Surrogate-model predictions

## HfZrO4 (Pc), hafnium atom occupying a zirconium site paired with lanthanum substituting for hafnium, an ordered alloy
estimated HSE06 results
remark: shallow levels aren't counted
position of the -2/-3 level above the VBM: 5.46 eV

## monoclinic ZrO2 (P21/c), Ta at a site normally held by Zr directly beside substitutional Se on the O site
ML-predicted HSE06 results
binding energy (positive if they attract) (Se_O(0) + Ta_Zr(0) → Se_O–Ta_Zr(0)): 0.3 eV

## polar orthorhombic HfO2 (Pca21), complex of Mn at an interstitial site and La substituting for Hf at nearest-neighbour separation
ML-estimated HSE06 results
binding energy for all-neutral constituents: 3.41 eV

## 4H-SiC (P63mc), first-neighbour pair formed by an extra Cu atom between lattice sites and an interstitial O atom
ML-estimated HSE06 results
binding energy (attraction positive) for Cu_i(+1) + O_i(0) → Cu_i–O_i(+1): 0.85 eV

## θ-Al2O3, Sn on Al's site next to a vacancy of Al
ML-predicted HSE06 results
energy gain upon Sn_Al(+1) + v_Al(-3) → Sn_Al–v_Al(-2): 1.64 eV

## silicon, P_Si-C_i pair
estimated HSE06 results
binding energy evaluated at the valence band's top: 0.09 eV

## wurtzite GaN (P63mc), 1NN complex of one N atom in an interstitial position with the Cd_Ga substitutional defect
ML-HSE06 results
remark: shallow levels aren't counted
transition level above valence band (0/-1): 2.66 eV

## β-Ga2O3, single B atom replacing Ga and S substituting for O on neighbouring sites
ML-HSE06 results
remark: shallow levels aren't counted
ε(+2/0) − E_V: 1.75 eV

## Mo (Im-3m), In(Mo) diffusing via V(Mo), bcc
ML-r2SCAN results
energy barrier for diffusion (excluding formation): 1.72 eV

## bixbyite In2O3, S on the O site paired with a V_In vacancy
surrogate HSE06 results
pair binding energy at total charge +1: 4.85 eV

## hexagonal BN, single Al atom replacing B as a nearest neighbour of interstitial Cl
estimated HSE06 results
binding energy with the Fermi level at the conduction band's bottom: 0.5 eV

## quartz (SiO2) (P3221), nearest-neighbour configuration of an interstitial F atom and the Fe_i defect
ML-estimated HSE06 results
complex binding energy, F_i(-1) + Fe_i(+1) → F_i–Fe_i(0): 1.57 eV